crystal; symmetry; system; functional; remark; result
monolayer GaSe on ZrSiS; -; -; ML-r2SCAN+rVV10 with HSE06 band edges; this method failed a lab check; n-type barrier height 1.49 eV
CuEuTeF; P63mc; -; ML-DFT (r2SCAN); -; estimated VBM–CBM gap 0.57 eV
BiBaSbO6; P-31c; -; ML-DFT (r2SCAN); -; bulk elastic modulus 86 GPa
Pd(001)/TeO2(100); -; -; ML-r2SCAN+rVV10 with HSE06 band edges; -; n-type barrier height 2.12 eV
glassy Co0.44Fe0.32Zr0.12B0.12; -; -; ML-DFT (r2SCAN); "a learned potential made the glass; the modulus is about 15% above a fully relaxed glass's"; E-modulus 146 GPa
Ru3Zn8VScLa2; R3; -; ML-PBEsol + spin-orbit coupling; -; electron-phonon resistivity at 300 K 95 uOhm cm
MoV2Nb8; C2/m; -; ML-DFT (r2SCAN); -; bulk elastic modulus 167 GPa
MnAuAlO4; P2/c; -; ML-r2SCAN+U; -; E_form -1.99 eV per atom
Si0.72Sn0.28O2 glass; -; -; ML-r2SCAN+rVV10; a learned potential made the glass; E-modulus 69 GPa
Bi7Ga16PS32; I4; (130) surface; ML-r2SCAN+rVV10; -; E_vac − E_VBM 5.74 eV
Al2Ga3Cu6Sn4; Pnnm; -; ML-DFT (r2SCAN); -; electron-phonon resistivity at 300 K 13.0 uOhm cm
ML BiOBr in contact with Cr(110); -; -; ML-r2SCAN+rVV10; -; energy per unit area to separate the interface into unrelaxed slabs 0.90 J m-2
Zn3IrCa; Cmcm; Ir_Ca + Ca_Ir antisite pair, charge: 0; ML-DFT (r2SCAN); -; energy cost of swapping two nearby atoms 2.77 eV
(20-3) CaLi2At4 surface; C2/m; from the bulk band edges; ML-r2SCAN+rVV10; -; E_vac − E_VBM 6.12 eV
Zn0.23Ge0.12Te0.08S0.57 glass; -; -; ML-r2SCAN+rVV10; a learned potential made the glass; density 3.44 g cm⁻³
Y2SeS2; Immm; F on Se's site; ML-r2SCAN with HSE06 band edges; further charges may be stable; (0/+) charge transition level above the VBM 2.67 eV
monolayer BiOCl on V(110); -; -; ML-r2SCAN+rVV10 with HSE06 band edges; this method failed a lab check; n-type barrier height -0.06 eV
AgLuRaS3; C2/m; -; ML-r2SCAN+rVV10; -; E_form -1.82 eV per atom
La0.69Si0.19Hf0.12O1.655 glass; -; -; ML-DFT (r2SCAN); a learned potential made the glass; static dielectric constant 21.0
Hf2Ti3GeO12; Cmm2; (100) surface, from the bulk band edges; ML-hybrid DFT (HSE06); -; E_vac − E_VBM 8.48 eV
Tc in Cu at 700 K; -; -; ML-DFT (r2SCAN); -; grain boundary segregation free energy -0.30 eV
Al15Ag16AsSe8S24; P1; -; ML-r2SCANh; -; estimated VBM–CBM gap 2.45 eV
Si0.85B0.12Zr0.03O1.94 glass; -; -; ML-r2SCAN+rVV10; a learned potential made the glass; E-modulus 59 GPa
NiMgTb4; F-43m; -; ML-DFT (r2SCAN); 4f levels left out; estimated VBM–CBM gap 0.00 eV
Ir5Zr6Ca3Ba6O34; Pc; Ir_Ca + Ca_Ir antisite pair, charge: 0; ML-DFT (r2SCAN); -; energy cost of swapping two nearby atoms 3.28 eV
(010) Pt3Ru4Ni2 surface; C2/m; -; ML-DFT (r2SCAN); -; surface energy per unit area 2.36 J m-2
LaSe2F; C2/m; -; ML-DFT (r2SCAN); without LO-TO splitting; highest optical phonon frequency at Γ 309 cm-1
ordered TlSe6.5S0.5; Cmcm; -; ML-r2SCAN+rVV10; -; shear modulus of elasticity 7.8 GPa
CuCdSbTeSe2; P-1; -; ML-DFT (r2SCAN); without LO-TO splitting; highest optical phonon frequency at Γ 202 cm-1
Cu(001)/LaPO4(001); -; -; ML-r2SCAN+rVV10 with HSE06 band edges; -; n-type barrier height 3.05 eV
AlEuBa2O5; P21; -; ML-r2SCANh; -; E_form -3.18 eV per atom
NaSb0.75Ta0.25O3/Ag0.5Na0.5TaO3 heterojunction (substrate: LaAlO3(001)); -; -; an ML model of a dielectric-dependent hybrid + spin-orbit coupling; this method failed a lab check; CBO (Na0.5Ag0.5TaO3 − NaTa0.25Sb0.75O3) -0.07 eV